Predictions of a model fitted to DFT for known or invented materials:

Ca2 Cu3 Pt1 (Pmm2, #25) / ML-r²SCAN / interband part of Im ε(ω) at a photon energy of 0.75 eV: 18
Ir1 Ni4 Sb1 (Cmcm, #63) / ML-r²SCAN / interband part of Im ε(ω) at a photon energy of 0.75 eV: 71
Mg2 Rh1 Zn1 (Fm-3m, #225) / ML-r²SCAN / interband part of Im ε(ω) at a photon energy of 0.75 eV: 35
BaSrIrGe (Amm2) / ML-r²SCAN / interband part of Im ε(ω) at a photon energy of 0.75 eV: 15
Ca2 Ga4 Ni3 Rh1 (P-4m2, #115) / ML-r²SCAN / interband part of Im ε(ω) at a photon energy of 0.75 eV: 60
Co4 Mg1 Sc3 (R-3m, #166) / ML-r²SCAN / interband part of Im ε(ω) at a photon energy of 0.75 eV: 30
Sc2PtAl3 (P63/mmc) / ML-r²SCAN / interband part of Im ε(ω) at a photon energy of 0.75 eV: 39
Al1 Au6 In1 Sr2 (C2/m, #12) / ML-r²SCAN / interband part of Im ε(ω) at a photon energy of 0.75 eV: 57
MnAl3SnBi3 (Pm) / ML-r²SCAN / interband part of Im ε(ω) at a photon energy of 0.75 eV: 51
Ca4 Pd1 Zn3 (Pmm2, #25) / ML-r²SCAN / interband part of Im ε(ω) at a photon energy of 0.75 eV: 45
Cr1 Nb12 O8 (P4/mmm, #123) / ML-r²SCAN / interband part of Im ε(ω) at a photon energy of 0.75 eV: 49
Au6 Ga1 Sc2 (C2/m, #12) / ML-r²SCAN / interband part of Im ε(ω) at a photon energy of 0.75 eV: 43